Estimated by a model fitted to DFT

Crystal	Symmetry	System	Functional	Remark	Result
4H-SiC	-	C vacancy neighboring a Li interstitial (V(C)–Li(i))	ML-estimated hybrid DFT (HSE06)	shallow levels aren't counted	transition level ε(3+/2+) measured from the VBM 0.78 eV
wurtzite AlN	P63mc	As on N's site next to Be on Al's site	ML-estimated hybrid DFT (HSE06)	shallow levels aren't counted	transition level ε(4+/3+) measured from the VBM 0.25 eV